Surrogate-model predictions

- HfO2 in Pca21, I on O's site next to Y on Hf's site: ML-estimated hybrid DFT (HSE06) binding energy of the complex for I_O[+3] + Y_Hf[+1] ⇌ (I_O–Y_Hf)[+4] (positive means attraction) 1.27 eV
- cubic diamond (C), defect pair of a native C interstitial and Sb on a lattice site: ML-predicted hybrid DFT (HSE06) binding energy of the complex for Sb_C[+1] + Cᵢ[+1] ⇌ (Sb_C–Cᵢ)[+2] (positive means attraction) 0.63 eV
- alpha-Al₂O₃ in R3̄c, no. 167, defect pair of interstitial Na and interstitial F: ML-estimated hybrid DFT (HSE06) binding energy of the complex for Fermi energy at the valence band edge (positive means attraction) -0.02 eV
- 4H-SiC, defect pair of interstitial Mn and interstitial F: ML-estimated hybrid DFT (HSE06) (remark: shallow levels aren't counted) charge-state transition level (+2/+1) referenced to the VBM 0.58 eV
- β-Ga₂O₃, defect pair of Si replacing Ga and La replacing Ga: ML-predicted hybrid DFT (HSE06) binding energy of the complex for Fermi level at the host's own trapped hole's level (positive means attraction) -0.05 eV
- YOF in R3̄m, no. 166, Taᵢ migration, rhombohedral, +3 charge state: ML-estimated hybrid DFT (HSE06) migration barrier 1.92 eV
- monoclinic ZrO₂ in P2₁/c, no. 14, defect pair of Hf replacing Zr and Ba replacing Zr: ML-estimated hybrid DFT (HSE06) binding energy of the complex for Fermi level at the host's own trapped hole's level (positive means attraction) -0.06 eV
- diamond cubic Si in Fd3̄m, no. 227, defect pair of interstitial Ni and interstitial Cu: surrogate hybrid DFT (HSE06) binding energy of the complex for Fermi energy at the conduction band edge (positive means attraction) 0.18 eV
- WSe₂ in P6₃/mmc, no. 194, Hᵢ migration, bulk 2H, -1 charge state: surrogate hybrid DFT (HSE06) migration barrier 0.93 eV
- Si₂N₂O in Cmc2₁, no. 36, defect pair of Y replacing Si and Se replacing N: ML-estimated hybrid DFT (HSE06) binding energy of the complex for Se_N[-1] + Y_Si[-1] ⇌ (Se_N–Y_Si)[-2] (positive means attraction) -0.21 eV
- alpha-GaN, defect pair of interstitial O and As replacing N: ML-estimated hybrid DFT (HSE06) binding energy of the complex for Fermi energy at mid-gap (positive means attraction) 0.08 eV
- wurtzite AlN, defect pair of interstitial O and Y replacing Al: surrogate hybrid DFT (HSE06) binding energy of the complex for Fermi energy at the valence band edge (positive means attraction) 0.47 eV
- bixbyite In₂O₃ in Ia3̄, no. 206, defect pair of Cl replacing O and Cd replacing In: surrogate hybrid DFT (HSE06) binding energy of the complex for Cd_In[-1] + Cl_O[+1] ⇌ (Cd_In–Cl_O)[0] (positive means attraction) 0.83 eV
- MoS2 in P63/mmc, W migration by the interstitial mechanism, bulk 2H, charge +2: estimated hybrid DFT (HSE06) migration barrier 1.29 eV
- ZnSe in F-43m, Be migration by the interstitial mechanism, zinc-blende, charge +2: ML-predicted DFT (r2SCAN) migration barrier 0.61 eV
- AlAs in F4̄3m, no. 216, Laᵢ migration, zinc-blende, +1 charge state: ML-estimated hybrid DFT (HSE06) migration barrier 1.61 eV